Machine-learning estimates, not calculations

GdSb(100) deposited on As2O5(100) / estimated r2SCAN+rVV10 (remark: this method failed a lab check: work of separation) / W_sep: 2.8 J m⁻²
Cd(0001) deposited on GdAlO3(110) / estimated r2SCAN+rVV10 (remark: this method failed a lab check: work of separation) / W_sep: 0.5 J m⁻²
TaAs(103) deposited on PdGa(100) / estimated r2SCAN+rVV10 / W_sep: 1.8 J m⁻²
P-6m2 WC(10-10) on Fm-3m Ag(111) / estimated r2SCAN+rVV10 / W_sep: 2.3 J m⁻²
Ga(010) in contact with YB-terminated aluminium diboride-structured YB2(11−21) / estimated r2SCAN+rVV10 (remark: this method has passed no lab check, and failed one on pairs that react) / W_sep: 2 J m⁻²
P-3m1 Sc2C(0001) on P63/mmc MoS2(0001) / estimated r2SCAN+rVV10 (remark: this method failed a lab check: work of separation) / W_sep: 2.9 J m⁻²
ZrSi2(001) deposited on Cu3Au(100) / estimated r2SCAN+rVV10 / W_sep: 3.1 J m⁻²
Zr(0001) deposited on CrB4(100) / estimated r2SCAN+rVV10 / W_sep: 5.7 J m⁻²